- Zr5Pb3/AlP(001) Schottky contact: ML-r²SCAN with HSE06 band edges (remark: this method failed a lab check) n-type barrier height 0.5 eV
- PdCoO2/Si(111) Schottky contact: ML-r²SCAN with HSE06 band edges (remark: this method failed a lab check) n-type barrier height 0.2 eV
- PdSn/InGaP2(110) Schottky contact: ML-r²SCAN with HSE06 band edges (remark: this method failed a lab check) n-type barrier height 1.0 eV
- Cu3Se2/CdZnTe2(110) Schottky contact: ML-r²SCAN with HSE06 band edges (remark: this method failed a lab check) n-type barrier height 0.9 eV
- ScH2/In2AsP(110) Schottky contact: ML-r²SCAN with HSE06 band edges (remark: this method failed a lab check) n-type barrier height -0.2 eV
- YZn12/diamond(110) Schottky contact: ML-r²SCAN with HSE06 band edges (remark: this method failed a lab check) n-type barrier height 4.2 eV
- Zr6FeAl2/Ge(110) Schottky contact: ML-r²SCAN with HSE06 band edges (remark: this method failed a lab check) n-type barrier height 0.5 eV
- Y5Si3/BP(001) Schottky contact: ML-r²SCAN with HSE06 band edges (remark: this method failed a lab check) n-type barrier height 0.8 eV
- ScPd/GaN(000-1) Schottky contact: ML-r²SCAN with HSE06 band edges (remark: this method failed a lab check) n-type barrier height 0.5 eV
- TiAl/AlGaN2(10-10) Schottky contact: ML-r²SCAN with HSE06 band edges (remark: this method failed a lab check) n-type barrier height 1.5 eV
- ZrCr2/GaAs(001) Schottky contact: ML-r²SCAN with HSE06 band edges (remark: this method failed a lab check) n-type barrier height 0.5 eV
- Mg3La/GaAs(001) Schottky contact: ML-r²SCAN with HSE06 band edges (remark: this method failed a lab check) n-type barrier height 0.3 eV
- Er2Pt/AlGaN2(000-1) Schottky contact: ML-r²SCAN with HSE06 band edges (remark: this method failed a lab check; 4f levels left out) n-type barrier height 1.7 eV
- Yb3Si5/O-terminated diamond(001) Schottky contact: ML-r²SCAN with HSE06 band edges (remark: this method failed a lab check) n-type barrier height 3.3 eV
- HfSi/O-terminated diamond(001) Schottky contact: ML-r²SCAN with HSE06 band edges (remark: this method failed a lab check) n-type barrier height 3.1 eV
- BePd/AlGaN2(0001) Schottky contact: ML-r²SCAN with HSE06 band edges (remark: this method failed a lab check) n-type barrier height 1.7 eV
- Mo2S3/4H-SiC(0001) Schottky contact: ML-r²SCAN with HSE06 band edges (remark: this method failed a lab check) n-type barrier height 0.6 eV
- AuCu3 on β-Ga2O3(001): ML-r²SCAN with HSE06 band edges (remark: this method failed a lab check) n-type barrier height 1.3 eV
- NiSb2/Si(110) Schottky contact: ML-r²SCAN with HSE06 band edges (remark: this method failed a lab check) n-type barrier height 0.6 eV
- NiAs/GaN(0001) Schottky contact: ML-r²SCAN with HSE06 band edges (remark: this method failed a lab check) n-type barrier height 0.8 eV
- ZrZn2 on GaN(000-1): ML-r²SCAN with HSE06 band edges (remark: this method failed a lab check) n-type barrier height 0.9 eV
- PdSn4 on AlSb(110): ML-r²SCAN with HSE06 band edges (remark: this method failed a lab check) n-type barrier height 1.0 eV
- HfRh/GaN(000-1) Schottky contact: ML-r²SCAN with HSE06 band edges (remark: this method failed a lab check) n-type barrier height 0.8 eV
- Zr5Ge3 on ZnS(001): ML-r²SCAN with HSE06 band edges (remark: this method failed a lab check) n-type barrier height 1.0 eV
- V2Ga5/c-BN(110) Schottky contact: ML-r²SCAN with HSE06 band edges (remark: this method failed a lab check) n-type barrier height 2.9 eV
- Ta2Si/AlGaN2(10-10) Schottky contact: ML-r²SCAN with HSE06 band edges (remark: this method failed a lab check) n-type barrier height 1.5 eV
- NbRh/Ga2AsP(001) Schottky contact: ML-r²SCAN with HSE06 band edges (remark: this method failed a lab check) n-type barrier height 1.0 eV
- ZrSi on GaN(000-1): ML-r²SCAN with HSE06 band edges (remark: this method failed a lab check) n-type barrier height 0.4 eV
- YNi3/Si(110) Schottky contact, with interfacial Ge: ML-r²SCAN with HSE06 band edges (remark: this method failed a lab check) n-type barrier height 0.4 eV
- MnCoSi on β-Ga2O3(001): ML-r²SCAN with HSE06 band edges (remark: this method failed a lab check) n-type barrier height 0.6 eV
- ReO3/Si(001) Schottky contact: ML-r²SCAN with HSE06 band edges (remark: this method failed a lab check) n-type barrier height 0.6 eV
- ZrNi/diamond(111) Schottky contact: ML-r²SCAN with HSE06 band edges (remark: this method failed a lab check) n-type barrier height 4.1 eV